CaNb6Sn2 (P4/mmm) by ML-DFT-r2SCAN => elastic constant (C33) 115 GPa
La2MgAu4Ga3 (No. 115) by ML-DFT-r2SCAN => least unscreened plasma energy over polarisations 3.47 eV